Learned estimates of DFT results for materials that may not exist (not simulated directly)

[an ML model of a learned potential] amorphous Al54Si33La13 oxynitride with 33% N: density = 3.51 g/cm³
[an ML model of a learned potential] amorphous Ge15S49Se36: density = 2.98 g/cm³
[an ML model of a learned potential] melt-quenched amorphous Ge11S34Sb10Se45: density = 3.67 g/cm³
[an ML model of a learned potential] melt-quenched amorphous GeLaOxNy (Ge:La = 72:28, O:N = 66:34): density = 4.84 g/cm³
[an ML model of a learned potential] melt-quenched amorphous AlSiOxNy (Al:Si = 62:38, O:N = 65:35): density = 2.86 g/cm³
[an ML model of a learned potential] melt-quenched amorphous Al0.53Ta0.38Si0.09O1.925: density = 4.86 g/cm³
[an ML model of a learned potential] amorphous Ga19Se81: density = 4.33 g/cm³
[an ML model of a learned potential] melt-quenched amorphous Ga41Ge34S25: density = 4.33 g/cm³
[an ML model of a learned potential] melt-quenched amorphous Ga7S21Se38Si34: density = 2.89 g/cm³
[an ML model of a learned potential] amorphous As37Ge28S35: density = 3.77 g/cm³
[an ML model of a learned potential] melt-quenched amorphous Al0.47Si0.43Y0.1O1.715: density = 2.80 g/cm³
[an ML model of a learned potential] amorphous As80La15Al5 oxynitride with 31% N: density = 4.50 g/cm³
[an ML model of a learned potential] melt-quenched amorphous Al0.66Y0.23Sc0.11O1.5: density = 3.64 g/cm³
[an ML model of a learned potential] melt-quenched amorphous Si0.64Al0.36O1.82: density = 2.36 g/cm³
[an ML model of a learned potential] melt-quenched amorphous Si0.47Al0.45La0.08O1.735: density = 2.84 g/cm³
[an ML model of a learned potential] melt-quenched amorphous Ge27S54Si19: density = 2.49 g/cm³